Compound  Theory  Remark  Density [g/cm³]
Ga44Se25As20Hf11 glass  ML-r2SCAN+rVV10  a learned potential made the glass  6.13
glassy Ni56Zr44  ML-r2SCAN meta-GGA  a learned potential made the glass  7.73
Hf0.59Al0.23Si0.18O1.62N0.18 glass  ML-r2SCAN+rVV10  a learned potential made the glass  7.12
Al2O3-SiO2-Nb2O5 glass (31.9 mol% SiO2 and 3.4 mol% Nb2O5, balance Al2O3)  ML-r2SCAN+rVV10  a learned potential made the glass  3.11
Al2O3-SrO-B2O3-SiO2 glass (29 mol% SrO, 9.7 mol% B2O3 and 9.7 mol% SiO2, balance Al2O3)  ML-r2SCAN+rVV10  a learned potential made the glass  3.16
amorphous Ag78W22 oxide  ML-r2SCAN+rVV10  a learned potential made the glass  7.67
amorphous Ge20Te52Se28  ML-r2SCAN+rVV10  a learned potential made the glass  5.03
amorphous Si48Mg34La11Fe7 oxynitride with 46% N  ML-r2SCAN+rVV10  a learned potential made the glass  3.59
glassy Fe69B26Al5  ML-r2SCAN meta-GGA  a learned potential made the glass  6.96
In2O3-Ga2O3-Al2O3 glass (43 mol% Ga2O3 and 9 mol% Al2O3, balance In2O3)  ML-r2SCAN+rVV10  a learned potential made the glass  5.93
Ge47Se31As22 glass  ML-r2SCAN+rVV10  a learned potential made the glass  4.88
amorphous Sn82Ga11Zn7 oxide  ML-r2SCAN+rVV10  a learned potential made the glass  6.43
amorphous Mo41Cu47Hf12  ML-r2SCAN meta-GGA  a learned potential made the glass  10.38
amorphous Sb55Ga27Si18 oxide  ML-r2SCAN+rVV10  a learned potential made the glass  5.00
amorphous Hf46Zr36Al18 oxynitride with 33% N  ML-r2SCAN+rVV10  a learned potential made the glass  7.34
BaO-HfO2-ZrO2 glass (25 mol% HfO2 and 6 mol% ZrO2, balance BaO)  ML-r2SCAN+rVV10  a learned potential made the glass  6.17